A fitted model's guesses for real and hypothetical materials

ML-r²SCAN run on (100) Li4(SO4)W surface (space group P2_13) finished: valence band maximum below the vacuum level = 5.76 eV
ML-r²SCAN run on Tl2NpO6 (space group Pbcn), (310) surface finished: valence band maximum below the vacuum level = 6.51 eV
ML-r²SCAN+rVV10 run on (001) MnCsTe surface (space group I4mm) finished: valence band maximum below the vacuum level = 1.88 eV
ML-r²SCAN+rVV10 run on (010) GaSI surface (space group Pca2_1) finished: valence band maximum below the vacuum level = 6.49 eV
ML-r²SCAN run on Na2B2As6CO21 (space group P-1), (110) surface finished: valence band maximum below the vacuum level = 7.57 eV
ML-r²SCAN+rVV10 run on K2GeTe3 (space group C2/m), (11-2) surface finished: valence band maximum below the vacuum level = 4.67 eV
ML-r²SCAN+U+rVV10 run on (0001) InGaSnGeS5 surface (space group P-3m1) finished: valence band maximum below the vacuum level = 5.76 eV
ML-r²SCAN run on YGe3N5 (space group P-6m2), (10-13) surface finished: valence band maximum below the vacuum level = 4.99 eV